# Output of a DFT surrogate for possibly hypothetical materials (not simulated directly)

Calculations on AgAlTe2 (space group Pmc21) with ML-r²SCAN+rVV10 and r²SCAN yield an abs(d_h) of 0.6 pC/N. With ML-r²SCAN+rVV10 shifted to the HSE06 gap, we obtain for Ca₂RbCl₅ (space group Cmcm, no. 63) a V_d of 47. With ML-DFT-HSE06, we obtain for Sn₃FeSrSeO₃ (space group Cm, no. 8) a predicted direct gap E_g^dir of 1.6 eV. With ML-r²SCAN and HSE06, we obtain for TaMg₂N₃ (space group Cmc2₁, no. 36) a frequency of the strongest IR mode of 653 1/cm. Calculations on LiTlAgInS4 (space group I-4) with ML-r²SCAN+rVV10 yield an energy offset of the second conduction band from the first of 2.1 eV. Calculations on MnSb₂O₆S (space group C2/c, no. 15) with ML-r²SCAN+U shifted to the HSE06 gap yield an ideal solar cell efficiency η (thickness L = 0.5 μm, direct absorption) of 0 %. Calculations on RuBaOF₄ (space group Pbcm, no. 57) with ML-r²SCAN shifted to the HSE06 gap yield a predicted absorption onset energy minus bandgap of 0.03 eV. With ML-DFT-r2SCAN, we obtain for Ti3CoZn2 (space group P4/mmm) a lowest bare plasma energy over all polarisations of 1.9 eV. With ML-r²SCAN with HSE06 band edges, we obtain for substitutional N on the Se site (N_Se) in IrSbSe (space group P2₁3, no. 198) (at the defect's most favorable μ limit) (remark: further charges may be stable) a defect formation energy ΔH_D,q (q = -1, E_F = E_V) of 4.7 eV. Calculations on Sc₄NS₃ (space group Cmmm, no. 65) with ML-DFT-r2SCAN yield a reflectance at a wavelength of 550 nm of 35 %. Calculations on SnZr₄SiC₂ (space group P-6m2, no. 187) with ML-DFT-r2SCAN yield an energy of the lowest plasmon mode of 17 eV. Calculations on CoTeO₄ (space group Cmmm, no. 65) with ML-DFT-r2SCAN yield an energy of the lowest plasmon mode of 4 eV. With ML-DFT-r2SCAN, we obtain for SnPd₈Sr₂ (space group Amm2, no. 38) a CIELAB lightness of 81. Calculations on Cs3La2UTe6 (space group C2/m) with ML-r²SCAN+rVV10 yield a cohesive energy of the solid of 4.3 eV/atom. With ML-DFT-r2SCAN, we obtain for Ag₂MnMg₅ (space group Pbam, no. 55) a solar-weighted absorptance of an optically thick sample of 22 %. Calculations on MoKCs₂F₆ (space group Fm-3m, no. 225) with ML-r²SCAN+U yield an energy offset ΔE to the next same-spin valence band of 0.00 eV. With ML-DFT-r2SCAN, we obtain for LuSiB (space group P-42m, no. 111) (remark: probably metallic, and in good metals electrons carry most of the heat) a κ_min of 1.2 W/m-K. Calculations on a Ba monovacancy (V_Ba) in BaSe (space group F-43m, no. 216) (at the defect's most favorable μ limit) with ML-r²SCAN+rVV10 with HSE06 band edges (remark: further charges may be stable) yield a defect formation energy ΔH_D,q (q = +2, E_F = E_V) of 1.5 eV. With ML-DFT-r2SCAN, we obtain for PdAl₁₀Sc₈MgSr₅ (space group P4/mmm, no. 123) a reflectance at a wavelength of 550 nm of 54 %. Calculations on Cd₃SmSb₃ (space group P6₃/mmc, no. 194) with ML-DFT-HSE06 yield a birefringence magnitude of 0.12. With ML-DFT-PBEsol, we obtain for NiAs-type TiS a density ρ of 4.6 g cm⁻³. Calculations on Bi₅Y₃ (space group Cmmm, no. 65) with ML-DFT-r2SCAN yield an ε_2^inter(0.75 eV) of 44. Calculations on GaIrPd (space group Pnma, no. 62) with ML-DFT-r2SCAN yield a density of states at the Fermi level of 0.49 per eV per atom. Calculations on SnCaGe₃O₉ (space group P-6c2, no. 188) with ML-DFT-r2SCAN yield a birefringence magnitude of 0.02.